crystal & symmetry & system & method & defect formation enthalpy ΔH$_f$ [eV] \\
\hline
CoTaTe$_2$ & P2$_1$/c, monoclinic & neutral Te vacancy (V$_{Te}$), Te-rich conditions & ML-DFT-r2SCAN & 2.66 \\